Y$_2$Co$_2$Nb in Immm by ML-r2SCAN meta-GGA -> plasma frequency 2.87 eV
HfTiSbP in P63mc by ML-r2SCAN meta-GGA -> plasma frequency 2.36 eV
Y$_3$ScAl$_3$Ag$_4$Ir in P4/mmm by ML-r2SCAN, from the Fermi surface -> mean plasma frequency 3.81 eV
Ca$_3$Ag$_4$Sn$_4$ in Immm by ML-r2SCAN meta-GGA -> plasma frequency 3.96 eV
VCrNi$_3$B$_3$Rh in Cmm2 by ML-r2SCAN meta-GGA -> plasma frequency 2.23 eV
LaMn$_3$Ge$_{12}$ in P4/mmm by ML-r2SCAN meta-GGA -> plasma frequency 2.80 eV
SrSb$_4$S$_5$ in C2/m by ML-r2SCAN meta-GGA -> plasma frequency 2.44 eV
Mg$_7$Ga$_5$CuAsAu$_4$ in Pmm2 by ML-r2SCAN meta-GGA -> plasma frequency 5.36 eV